Estimates, from a fitted model

Columns: ML-estimated band gap [electronvolts]; ML-estimated Debye temperature [K]; ML-estimated ion-clamped dielectric constant; ML-estimated mean atomic volume [Å³]; ML-estimated formation enthalpy [eV per atom]
Eu2.76Ba0.24As4Se9 1.37 180 9.2 27.1 -0.95
SbCuPbSe2.4S0.6 (Pmn21) 0.98 180 12.5 25.0 -0.35
Ag0.9Rb0.1Br 2.30 130 4.24 26.6 -0.64
ZnSiSe3 2.71 230 6.6 23.6 -0.70
In2Si1.75Ge0.25O7 4.91 530 3.28 11.42 -2.50
CaNbAsO2 0.84 350 9.9 15.69 -2.34
AgInSiSe4 2.17 200 6.7 25.5 -0.53
MnFe2Se3 1.17 200 9.0 20.9 -0.50